Machine-learning estimates, not calculations

compound & space group & system & theory & remark & result \\
\hline
rutile germanium dioxide & - & Cr hopping between interstitial positions, charge state +2 & estimated DFT (r2SCAN) & - & migration barrier 0.95 eV \\
sphalerite zinc telluride & - & pair made of C replacing Zn and Mg replacing Zn & surrogate hybrid DFT (HSE06) & shallow levels aren't counted & transition level below conduction band (+2/0) 1.46 eV \\
In2O3 & Ia-3 & W migration by the interstitial mechanism, bixbyite, charge +1 & ML-estimated hybrid DFT (HSE06) & - & migration barrier 1.87 eV \\
bixbyite scandium oxide & - & Pd hopping between interstitial positions, charge state +2 & estimated DFT (r2SCAN) & - & migration barrier 1.85 eV \\
4H-silicon carbide & - & pair made of Pd replacing C and Na in an interstitial position & ML-hybrid DFT (HSE06) & shallow levels aren't counted & transition level below conduction band (+3/+2) 3.14 eV \\
germanium-I & - & pair made of a substitutional Sn atom and F in an interstitial position & ML-estimated hybrid DFT (HSE06) & shallow levels aren't counted & transition level above valence band (+1/-1) 0.12 eV \\
ferroelectric orthorhombic hafnium oxide & - & pair made of Lu replacing Hf and W replacing Hf & ML-estimated hybrid DFT (HSE06) & shallow levels aren't counted & transition level above valence band (0/-1) 3.67 eV \\
rutile titanium dioxide & - & pair made of Br replacing O and Mo replacing Ti & surrogate hybrid DFT (HSE06) & - & binding energy (positive if they attract) (Br_O(+1) + Mo_Ti(+1) → Br_O–Mo_Ti(+2)) -0.12 eV \\
rhombohedral lanthanum aluminate & - & vanadium hopping between interstitial positions, charge state +2 & estimated DFT (r2SCAN) & - & migration barrier 2.02 eV \\
ZnS & F-43m & Cl migration by the interstitial mechanism, zinc-blende, charge +3 & ML-DFT (r2SCAN) & - & migration barrier 1.38 eV \\
tetragonal tin monoxide & - & Hf hopping between interstitial positions, charge state +2 & estimated hybrid DFT (HSE06) & - & migration barrier 1.51 eV \\
2H-molybdenum disulfide & - & pair made of Re replacing Mo and F in an interstitial position & ML-hybrid DFT (HSE06) & - & binding energy (positive if they attract) (Re_Mo(0) + F_i(-1) → Re_Mo–F_i(-1)) -0.02 eV \\
corundum (alumina) & - & pair made of Ni replacing Al and Sn replacing Al & surrogate hybrid DFT (HSE06) & - & binding energy (positive if they attract) (Ni_Al(-3) + Sn_Al(-1) → Ni_Al–Sn_Al(-4)) -0.17 eV \\
alpha-quartz silica & P3$_2$21, no. 154 & pair made of Ga replacing Si and P replacing O & ML-predicted hybrid DFT (HSE06) & - & binding energy (positive if they attract) (between neutral defects) 3.59 eV \\
hexagonal boron nitride & - & pair made of Ca replacing B and Li replacing B & ML-hybrid DFT (HSE06) & - & binding energy (positive if they attract) (Ca_B(+1) + Li_B(0) → Ca_B–Li_B(+1)) 3.1 eV \\
monoclinic zirconia & P2$_1$/c, no. 14 & pair made of B replacing Zr and Lu replacing Zr & ML-predicted hybrid DFT (HSE06) & - & binding energy (positive if they attract) (B_Zr(+1) + Lu_Zr(-1) → B_Zr–Lu_Zr(0)) 1.21 eV \\
zinc-blende cadmium telluride & F$\bar{4}$3m, no. 216 & pair made of Br replacing Te and Sr replacing Cd & ML-estimated hybrid DFT (HSE06) & - & binding energy (positive if they attract) (Fermi level at the valence band's top) 0.34 eV \\
wurtzite GaN & P63mc & Al on Ga's site next to interstitial Cr & surrogate hybrid DFT (HSE06) & - & binding energy (positive if they attract) (Fermi level at mid-gap) 0.06 eV \\
fluorite calcium fluoride & - & pair made of Ge replacing Ca and Ti replacing Ca & ML-estimated hybrid DFT (HSE06) & - & binding energy (positive if they attract) (Ge_Ca(+2) + Ti_Ca(+1) → Ge_Ca–Ti_Ca(+3)) -0.12 eV \\
zinc-blende GaAs & F-43m & Ga on As's site next to W on Ga's site & ML-predicted hybrid DFT (HSE06) & - & binding energy (positive if they attract) (between neutral defects) 2.37 eV \\
wurtzite aluminum nitride & - & Pt hopping between interstitial positions, charge state +2 & surrogate hybrid DFT (HSE06) & - & migration barrier 1.66 eV \\
cubic gallium phosphide & - & pair made of C replacing P and F in an interstitial position & surrogate hybrid DFT (HSE06) & shallow levels aren't counted & transition level below conduction band (0/-2) 1.13 eV \\
Si & Fd-3m & Sr migration by the interstitial mechanism, diamond-cubic, charge +2 & estimated DFT (r2SCAN) & - & migration barrier 1.51 eV \\
Si2N2O & Cmc21 & interstitial Cl next to interstitial F & ML-hybrid DFT (HSE06) & - & binding energy (positive if they attract) (Cl_i(-1) + F_i(-1) → Cl_i–F_i(-2)) 0.29 eV \\